In0.125Ga0.875As0.125Sb0.875/In0.1875Al0.6875Ga0.125As0.125Sb0.875 on GaSb(001); ML-HSE06 + SOC (remark: this method failed a lab check); barrier height for holes going from In0.125Ga0.875As0.125Sb0.875 to In0.1875Al0.6875Ga0.125As0.125Sb0.875: 0.3 eV
CdxZn1−xO (x = 0.125)/GaN interface, strained to GaN (0001); ML-HSE06 + SOC (remark: this method failed a lab check); barrier height for holes going from Cd0.125Zn0.875O to GaN: 0.2 eV